A fitted model's guesses.

Pd1 Pt5 Sc6 [Cmmm, no. 65] by ML-r2SCAN → interband ε2 (1.5 eV) 8.2
Ir1 Mg1 Sn4 [I4/mcm, no. 140] by ML-r2SCAN → interband ε2 (1.5 eV) 31.8
B2 Co1 Fe4 Pt1 [I4/mcm, no. 140] by ML-r2SCAN → interband ε2 (1.5 eV) 26.3
Co7 La1 Mn3 Mo1 Si2 [R3m, no. 160] by ML-r2SCAN → interband ε2 (1.5 eV) 27.3
Au2 Ba8 Cr3 Cu2 Na4 [R3m, no. 160] by ML-r2SCAN → interband ε2 (1.5 eV) 15.6
Mg1 Ni1 Rh1 [Imma, no. 74] by ML-r2SCAN → interband ε2 (1.5 eV) 29.8
Br2 C1 Ta6 [Fm-3m, no. 225] by ML-r2SCAN → interband ε2 (1.5 eV) 25.5
Hf2 Pd1 Tc1 [C222, no. 21] by ML-r2SCAN → interband ε2 (1.5 eV) 23.0
Nb8V6Mo7WAu2 [Cm] by ML-r2SCAN → interband ε2 (1.5 eV) 41.0
C1 Mg1 Th1 Zr2 [P4/mmm, no. 123] by ML-r2SCAN → interband ε2 (1.5 eV) 19.9
Al7 Hf3 Y4 Zn2 [P4/mmm, no. 123] by ML-r2SCAN → interband ε2 (1.5 eV) 27.6
MnPd2Sc [P4/mmm] by ML-r2SCAN → interband ε2 (1.5 eV) 14.7
Bi1 Ge1 In2 Pt4 Sb1 [I4mm, no. 107] by ML-r2SCAN → interband ε2 (1.5 eV) 28.2
Ca2LaNdZn15 [I41/a] by ML-r2SCAN → interband ε2 (1.5 eV) 31.4
Ca1 Ir1 Zn3 [P4/nmm, no. 129] by ML-r2SCAN → interband ε2 (1.5 eV) 22.6
La2RhIn8 [P4/mmm] by ML-r2SCAN → interband ε2 (1.5 eV) 33.5